Values estimated by a neural network for known or invented materials.

With ML-r2SCAN, we obtain for Rb<sub>2</sub>LaNb<sub>5</sub>O<sub>15</sub> (P4/mbm) a universal elastic anisotropy index of 0.34.
With ML-r2SCAN, we obtain for Hf<sub>2</sub>TiAu<sub>4</sub>P<sub>4</sub> (Pm) a universal elastic anisotropy index of 0.74.